Estimates from a network trained on simulations for real and hypothetical materials (not calculations):

We ran ML-r²SCAN+rVV10 on amorphous silicon calcium tin boron oxynitride (Ca/(Si+Ca+Sn+B) = 0.32, Sn/(Si+Ca+Sn+B) = 0.18, B/(Si+Ca+Sn+B) = 0.1, N/(N+O) = 0.28) (remark: a learned potential made the glass) and found that its density (d) is 3.52 g/cc.
When the (21-30) surface of Li4ZnP2 (space group P63mc) (from the bulk band edges) is calculated with ML-r²SCAN+rVV10, the valence band maximum below the vacuum level is 3.44 eV.
When a-Si-Se-Ge (37 at.% Se and 25 at.% Ge, balance Si) is calculated with ML-r²SCAN with HSE06's shift (remark: a learned potential made the glass; this method failed a lab check), the estimated Eg (Tauc) is 1.19 eV.
We ran ML-r²SCAN+rVV10 with HSE06 band edges on RuSe2(100) grown on CaS(100) and found that its valence-band offset (RuSe2 minus CaS) is 0.50 eV.
We ran ML-r²SCAN on Zn5Sc2S8 (space group I-4m2) (remark: without LO-TO splitting) and found that its highest optical phonon frequency at Γ is 392 cm-1.
When interstitial Cu in Sn2HfTiO6 (space group P4mm) is calculated with ML-HSE (remark: further charges may be stable), the (-/0) acceptor level above the valence band is 2.45 eV.
When the (001) facet of BaLuMgTaO6 (space group P21) is calculated with ML-r²SCAN, the valence band maximum below the vacuum level is 4.62 eV.
When the Lu–Te antisite pair in LuCTeO5 (space group Pbca) (charge: 0) is calculated with ML-r²SCAN, the energy required to interchange two atoms on nearby lattice sites is 2.44 eV.